Neural-network predictions for real and hypothetical materials (not calculations):

Compound & Symmetry & Theory & Predicted band gap [eV] \\
\hline
NiWO3 & P21/c & ML-HSE06 & 1.10 \\
Cs$_{2}$Li$_{3}$AmNp$_{2}$Br$_{6}$Cl$_{12}$ & R3m, no. 160 & ML-HSE06 & 1.72 \\